Predictions of a model fitted to DFT for possibly hypothetical materials (not first-principles results).

Calculations on MnZn2SbO8 [No. 65] with ML-r²SCAN+U yield a plasma frequency of 1.46 eV.
Calculations on CaTl6Zn3Te7 [No. 107] with ML-r²SCAN+rVV10 yield an electron effective mass of 0.32 m_e.
Calculations on V2AlC on diamond(110) with ML-DFT (r2SCAN) yield an interface energy of 2.45 J/m².
Calculations on Ta2VSi2 [P4/mbm] with ML-DFT (r2SCAN) yield a predicted band gap of 0.00 eV.
Calculations on Ba2AcNpO6 [P21/c] with ML-r²SCAN+U+rVV10 yield a hole mass of 8.4 m_e.
With ML-r²SCAN with HSE06's shift, we obtain for amorphous GeSeS (atomic ratio Ge:Se:S = 52:26:22) (remark: a learned potential made the glass; this method failed a lab check) a predicted Tauc gap of 0.80 eV.
With ML-DFT (r2SCAN), we obtain for Cd6TeS5 [No. 12] (for T = 300 K) an isotopically pure lattice thermal conductivity of 1.50 W/(m K).
Calculations on Na2Ce3PuSiO11 [No. 1] with ML-r²SCAN+rVV10 yield a hole mass of 10.9 m_e.